ML-r²SCAN+rVV10 gives hexagonal Tc (10-11) deposited on orthorhombic CaSc2O4 (001) (remark: this method failed a lab check) a W_sep of 1.79 J/m2.
ML-DFT-r2SCAN gives the (12-2) face of triclinic Cs3MgSbO5 (P-1, #2) an IP of 3.27 eV.
an ML model of a dielectric-dependent hybrid+SOC predicts that Ba0.5Sr0.5Hf0.5Ti0.5O3/LaGaO3 on SrTiO3(001) (remark: this method failed a lab check) has a conduction band discontinuity ΔEc (positive if higher in LaGaO3) of 1.30 eV.
ML-r²SCAN+rVV10 predicts that the (10-1) face of monoclinic K2HgSnS4 (C2, #5) (from the bulk band edges) has an IP of 5.45 eV.
ML-DFT-r2SCAN gives SrCa3O4 (Pm-3m) a bulk modulus K of 110 GPa.
ML-r²SCAN+rVV10 predicts that triclinic C34H32CoN6O6 (P-1, #2) has an effective mass of electrons of 9.0 mₑ.
ML-r²SCAN+rVV10 with HSE06 band edges gives the 1L SnS2/MoSi2 (110) interface (remark: this method failed a lab check) an electron Schottky barrier of 0.32 eV.
ML-r²SCAN+rVV10 predicts that a-Nb2O5–B2O3–WO3 (53.2 mol% Nb2O5, 30.3 mol% B2O3, 16.5 mol% WO3) (remark: a learned potential made the glass) has a volumetric mass density of 3.73 g/cm³.
ML-r²SCAN+rVV10 predicts that Mo(110) on V-ended VB2(0001) (aluminium diboride structure) (remark: this method failed a lab check) has a W_sep of 5.78 J/m2.
ML-r²SCAN+U predicts that monoclinic KCrUO6 (P2_1/c, #14) has an estimated energy band gap of 1.81 eV.
ML-DFT-r2SCAN gives Cs2InSbCl6 (Fm-3m) an estimated energy band gap of 0.77 eV.
ML-DFT-r2SCAN gives the (01-12) face of rhombohedral Ir5Al3 (R-3m, #166) an E_vac − EF of 4.94 eV.
ML-r²SCAN+rVV10 gives a-C54H10Si36 (ρ = 3.036 g/cm³) (remark: a learned potential made the glass) a ΔE_form of 0.24 eV/atom.
ML-r²SCAN+rVV10 with HSE06 band edges predicts that the CsCl-type ErMg (110)/triclinic In4Sn3O12 (001) contact (remark: this method failed a lab check; 4f levels left out) has an electron Schottky barrier of -0.78 eV.
ML-r²SCAN+rVV10 predicts that the V_Ga^0 defect in rhombohedral GaSn2Sb (R3m, #160) (Ga-rich growth conditions) has an energy of formation of 1.54 eV.
ML-DFT-r2SCAN gives the (101) face of tetragonal KSrAs (P4/nmm, #129) (from the bulk band edges) an IP of 2.49 eV.
ML-r²SCAN+rVV10 predicts that rhombohedral BaSiF6 (11-20) deposited on cubic Ge (100) (remark: this method failed a lab check) has a W_sep of 0.30 J/m2.
ML-r²SCAN+rVV10 with HSE06 band edges gives the tetragonal TaRu (101)/orthorhombic FeP2 (010) contact (remark: this method failed a lab check) an electron Schottky barrier of 0.30 eV.
ML-DFT-r2SCAN predicts that Cd3Ti on amorphous HfSiO4 (remark: a learned potential made the glass) has a rigid work of separation of 0.76 J/m2.
an ML model of a dielectric-dependent hybrid+SOC predicts that β-Al1.25Ga0.75O3/β-Al0.75In0.5Ga0.75O3 on β-Al0.25Ga1.75O3(−201) (remark: this method failed a lab check) has a valence band discontinuity ΔEv (positive if higher in β-Al1.25Ga0.75O3) of -0.59 eV.
ML-r²SCAN with HSE06 band edges gives N on O's site in Cs2GeO2S (C2/m) (remark: further charges may be stable) an E(0/-) - E_VBM of 2.22 eV.
ML-r²SCAN+rVV10 predicts that one gallium and one indium atom with their lattice sites swapped in tetragonal InGa (P4/nmm, #129) (charge: 0) has an E_f (close antisite pair) of 0.35 eV.
ML-r²SCAN+rVV10 gives bilayer AlSiS3 (remark: this method failed a lab check) a work of separation W_sep of 0.246 J/m2.
ML-r²SCAN+U predicts that monoclinic Ca3Co2Ge4O14 (C2/c, #15) has an effective mass (holes) of 8.9 mₑ.
ML-DFT-HSE06 gives monoclinic GeCl2F2 (C2/c, #15) a clamped-ion dielectric permittivity ε(∞) of 2.25.
ML-DFT-HSE06 predicts that ScFeO4 (I41/a) has a clamped-ion dielectric permittivity ε(∞) of 7.06.
ML-DFT-HSE06 gives orthorhombic Ag2BiAsSe4 (Imma, #74) an estimated energy band gap of 0.18 eV.
ML-DFT-r2SCAN predicts that the (01-15) surface of AgAu3Bi2 (R-3m) has a surface energy of 0.62 J/m2.
ML-DFT-r2SCAN gives an isolated Si impurity in cubic iridium (Fm-3m, #225) a solution enthalpy referenced to the pure solute element of -0.43 eV.
ML-r²SCAN+rVV10 gives body-centered cubic Li (110) deposited on orthorhombic Ca2SiO4 (100) (remark: this method failed a lab check) a W_sep of 0.89 J/m2.
ML-DFT-HSE06 predicts that a-As45S22Si18Se15 (remark: a learned potential made the glass) has an estimated band gap excluding tail states of 2.30 eV.
ML-r²SCAN+rVV10 with HSE06 band edges gives Fd-3m YPt2(111) on P4/nmm LaCuOS(001) (remark: this method failed a lab check) an electron Schottky barrier of 1.54 eV.